{"formula": "Rb2UO2F4", "sg": "#12", "xc": "ML-r²SCAN", "energy separation to the next valence band of the same spin [eV]": 0.37}
{"formula": "Ca2CoWO6", "sg": "#146", "xc": "ML-r2SCAN+U", "energy separation to the next valence band of the same spin [eV]": 0.02}
{"formula": "CuNi(SO4)2", "sg": "#14", "xc": "ML-r2SCAN+U", "energy separation to the next valence band of the same spin [eV]": 0.08}
{"formula": "Sc2V2SbP7O28", "sg": "#1", "xc": "ML-r2SCAN+U", "energy separation to the next valence band of the same spin [eV]": 0.04}
{"formula": "LiLa4FeO8", "sg": "Cmmm", "xc": "ML-r2SCAN+U", "energy separation to the next valence band of the same spin [eV]": 0.05}
{"formula": "MnCr3P6Te2O24", "sg": "#1", "xc": "ML-r2SCAN+U", "energy separation to the next valence band of the same spin [eV]": 0.15}
{"formula": "Li3MnSO6", "sg": "C2", "xc": "ML-r2SCAN+U", "energy separation to the next valence band of the same spin [eV]": 0.88}
{"formula": "LuMoH2Cl8", "sg": "#2", "xc": "ML-r2SCAN+U+rVV10", "energy separation to the next valence band of the same spin [eV]": 0.28}
{"formula": "Li7Y7Ta2MnAs7O48", "sg": "P-1", "xc": "ML-r²SCAN", "energy separation to the next valence band of the same spin [eV]": 0.06}
{"formula": "V8Co6CuAg4O29", "sg": "P-1", "xc": "ML-r2SCAN+U", "energy separation to the next valence band of the same spin [eV]": 0.04}
{"formula": "Rb2BiPuO6", "sg": "#225", "xc": "ML-r2SCAN+U", "energy separation to the next valence band of the same spin [eV]": 0.25}
{"formula": "Cs3Na2Mn2As2O10", "sg": "#8", "xc": "ML-r2SCAN+U", "energy separation to the next valence band of the same spin [eV]": 0.20}
{"formula": "Fe5CuAs2O12", "sg": "#6", "xc": "ML-r2SCAN+U", "energy separation to the next valence band of the same spin [eV]": 0.06}
{"formula": "Ag3SrOsN3", "sg": "R-3", "xc": "ML-r²SCAN", "energy separation to the next valence band of the same spin [eV]": 0.04}
{"formula": "Gd3BiO6", "sg": "#36", "xc": "ML-r²SCAN", "energy separation to the next valence band of the same spin [eV]": 0.22}
{"formula": "C14H20CoN18S2", "sg": "#2", "xc": "ML-r2SCAN+rVV10", "energy separation to the next valence band of the same spin [eV]": 0.11}
{"formula": "Ca3Cr3As4P2O21", "sg": "#4", "xc": "ML-r2SCAN+U", "energy separation to the next valence band of the same spin [eV]": 0.00}
{"formula": "PtTeMoO6", "sg": "#5", "xc": "ML-r²SCAN", "energy separation to the next valence band of the same spin [eV]": 0.21}
{"formula": "Li2MnTe2", "sg": "Ibam", "xc": "ML-r2SCAN+rVV10", "energy separation to the next valence band of the same spin [eV]": 0.02}
{"formula": "Al2V4O13", "sg": "#14", "xc": "ML-r2SCAN+U", "energy separation to the next valence band of the same spin [eV]": 0.00}
{"formula": "Ba2PtPuO6", "sg": "#15", "xc": "ML-r²SCAN", "energy separation to the next valence band of the same spin [eV]": 0.04}
{"formula": "Cu2Ta4O11", "sg": "#1", "xc": "ML-r2SCAN+U", "energy separation to the next valence band of the same spin [eV]": 0.06}
{"formula": "Te12H24Cl2CuN4O18Sr2", "sg": "P-1", "xc": "ML-r2SCAN+rVV10", "energy separation to the next valence band of the same spin [eV]": 0.30}
{"formula": "K2NiCl5", "sg": "P4/mmm", "xc": "ML-r2SCAN+U", "energy separation to the next valence band of the same spin [eV]": 0.13}